## Ge6 La1 Mn3 Ni3 Pd24 [#8]
ML-r²SCAN results
modulus of rigidity: 43.8 GPa

## Ag1 Ca2 O3 [#39], neutral O monovacancy, oxygen chemical potential at its upper limit
ML-r²SCAN results
energy of formation: 1.75 eV